Learned estimates of DFT results for real and hypothetical materials

Task: estimate the ML-r²SCAN result for the (111) surface of Sc2OsSn (Fm-3m).
Answer: r2SCAN-calculated adsorption energy E_ads for H2O -0.89 eV